Neural-network predictions for real and hypothetical materials (not simulated directly)

[ML-r2SCAN] (010) Mn2Co4O9 surface (space group Pmm2, No. 25), from the bulk band edges: E_vac − E_VBM = 6.2 eV
[ML-HSE06] (10-11) CsSbSe2 surface (space group R-3m, No. 166), from the bulk band edges: E_vac − E_VBM = 3.9 eV
[ML-HSE06] (102) CsLiO surface (space group Pnma, No. 62), from the bulk band edges: E_vac − E_VBM = 3.1 eV
[ML-r2SCAN+rVV10] Be4TeS3 (space group Pmn21), (001) surface, from the bulk band edges: E_vac − E_VBM = 6.1 eV
[ML-r2SCAN] MoSnO4 (space group Cmmm), (010) surface, from the bulk band edges: E_vac − E_VBM = 6.0 eV
[ML-HSE06] (100) Lu3BiO6 surface (space group C2, No. 5), from the bulk band edges: E_vac − E_VBM = 5.0 eV
[ML-HSE06] (100) Ta6Nb4Te10O45 surface (space group I4/m, No. 87), from the bulk band edges: E_vac − E_VBM = 7.8 eV
[ML-r2SCAN] (100) CaCuAs surface (space group P4/nmm, No. 129), from the bulk band edges: E_vac − E_VBM = 3.2 eV
[ML-r2SCAN+U] (110) GeV2O4F2 surface (space group Pnma, No. 62), from the bulk band edges: E_vac − E_VBM = 5.7 eV
[ML-r2SCAN] (010) Cu2Nb8O21 surface (space group C2/m, No. 12), from the bulk band edges: E_vac − E_VBM = 5.7 eV
[ML-HSE06] (11-4) BaAlSiO4F surface (space group P2_1/c, No. 14), from the bulk band edges: E_vac − E_VBM = 8.0 eV
[ML-HSE06] Li2ReO3Cl3 (space group Pnma), (210) surface, from the bulk band edges: E_vac − E_VBM = 8.6 eV
[ML-HSE06] (001) C12H17NO7 surface (space group C2, No. 5), from the bulk band edges: E_vac − E_VBM = 6.5 eV
[ML-r2SCAN] SrCaSi (space group Pnma), (100) surface, from the bulk band edges: E_vac − E_VBM = 2.2 eV
[ML-r2SCAN] (001) Na3CoO3 surface (space group P-1, No. 2), from the bulk band edges: E_vac − E_VBM = 3.4 eV
[ML-r2SCAN+U] (001) InGaO3 surface (space group Pna2_1, No. 33), from the bulk band edges: E_vac − E_VBM = 7.6 eV